ML estimates (not simulated directly).

1. Ca4Mn3O10 in Cmce, no. 64: ML-r2SCAN+U conduction-band effective mass 1.81 m₀
2. Bi2Ga4S9 in P21/m, no. 11: ML-r2SCAN+rVV10 conduction-band effective mass 0.60 m₀
3. C13Li15ClO in R-3, no. 148: ML-r2SCAN+rVV10 conduction-band effective mass 1.22 m₀
4. Ra2PrInSe5 in Cmc21: ML-r2SCAN+rVV10 conduction-band effective mass 0.244 m₀
5. Ag4CdFe2SnO8 in P1: ML-r2SCAN meta-GGA conduction-band effective mass 0.43 m₀
6. BaTa6O16 in P3m1, no. 156: ML-r2SCAN meta-GGA conduction-band effective mass 2.40 m₀
7. RbYZn2F8 in Cm: ML-r2SCAN meta-GGA conduction-band effective mass 0.59 m₀
8. CsKNdSnF7 in P21, no. 4: ML-r2SCAN meta-GGA conduction-band effective mass 1.40 m₀
9. C15H16Ca4 in P21, no. 4: ML-r2SCAN+rVV10 conduction-band effective mass 2.60 m₀
10. Ra3Y2MoO9 in P-3m1: ML-r2SCAN meta-GGA conduction-band effective mass 1.47 m₀
11. Ra2CaSc2O6 in I4/mmm, no. 139: ML-r2SCAN meta-GGA conduction-band effective mass 0.87 m₀
12. erbium stannate (Er2Sn2O7) in Fd-3m, no. 227: ML-r2SCAN+rVV10 conduction-band effective mass 0.35 m₀
13. C8H11N3O3S in P-1: ML-r2SCAN+rVV10 conduction-band effective mass 6.9 m₀
14. Ba2CuUO6 in I4/mmm, no. 139: ML-r2SCAN meta-GGA conduction-band effective mass 10.3 m₀
15. Se15H14F3Bi3O3 in P-1: ML-r2SCAN+rVV10 conduction-band effective mass 1.07 m₀
16. Cs2K3CuSb2 in R-3m, no. 166: ML-r2SCAN+rVV10, without spin-orbit coupling, over all directions conduction-band effective mass 0.261 m₀